Neural-network predictions for real and hypothetical materials.

ML-HSE gives Rb3CrS4 (#8) a predicted bandgap of 1.28 eV. ML-HSE predicts that P2S5 (#15) has a predicted bandgap of 2.72 eV. ML-HSE predicts that LaCuTa2O7 (P4/mmm) has a predicted bandgap of 1.81 eV. ML-GW (G0W0 from r²SCAN) gives ScTaO4 (#12) a predicted bandgap of 6.17 eV.